To the reader: each result here is what a machine-learned model estimates the named functional would give, not a calculation or measurement. Some random noise has been added.

Our surrogate r2SCAN estimate of the interface segregation energy (referenced to the dopant inside the semiconductor, negative if the best interface site attracts it) for the Li interstitial at the junction of Hf5Ge3 (Mn5Si3 type) and Si(111) (remark: an idealized interface) is -0.8 eV.
With exchange and correlation described by surrogate r2SCAN, the interfacial segregation energy (energy at the preferred interface site, taking the semiconductor interior as zero) for P at a site normally held by Si located at the Si(001)/LaGe (relaxed from COD 7222537) boundary (remark: an idealized interface) is -1.90 eV.
What does surrogate r2SCAN give for the segregation energy (energy change on moving the dopant from inside the semiconductor to its most stable interface site) of the ScPt3 (relaxed from COD 1523300)/Si(001) heterointerface hosting one Se atom in place of a host Si atom (remark: an idealized interface)? -1.6 eV.
Q: What is the surrogate r2SCAN minimum segregation energy (interface minus semiconductor interior, at the most favourable site) for the Fe_i defect at an interface site in the Pt (fcc)/Si(001) stack (remark: an idealized interface)? A: -1.6 eV.
At the surrogate r2SCAN level, the segregation energy (final minus initial energy as the dopant leaves the semiconductor interior for the best interface site) for Bi at a site normally held by Ge at the buried interface of Hf-covered Ge(110) (remark: an idealized interface) is about -1.30 eV.
Using surrogate r2SCAN, we find that the segregation energy for an interface between Pt3Si and SiGe(001) containing Zn substituting for Si (remark: an idealized interface) is about -0.8 eV.
The surrogate r2SCAN data give the interfacial dopant segregation energy for a single Pd interstitial at the Ge(111) face beneath a layer of Mo3Si (A15) (remark: an idealized interface) as about -2.7 eV.
Entry for one Pd atom in an interstitial position where CoSi2 meets Si(110) (remark: an idealized interface): surrogate r2SCAN segregation energy per atom (most stable interface position minus a position inside the semiconductor) = -1.7 eV.
